ML-r2SCAN with HSE06's shift predicts that amorphous Si44B28Al28 oxide (remark: a learned potential made the glass; this method failed a lab check) has an estimated Tauc gap of 7.0 eV.

ML-r2SCAN with HSE06's shift predicts that amorphous La54Si32Mo14 oxide (remark: a learned potential made the glass; this method failed a lab check) has an estimated Tauc gap of 4.4 eV.

ML-r2SCAN with HSE06's shift gives glassy Ta₀.₇B₀.₂Ba₀.₁O₂.₁₅ (remark: a learned potential made the glass; this method failed a lab check) an estimated Tauc gap of 4.8 eV.

ML-r2SCAN with HSE06's shift predicts that glassy Ta₀.₆Bi₀.₄O₂.₁ (remark: a learned potential made the glass; this method failed a lab check) has an estimated Tauc gap of 4.1 eV.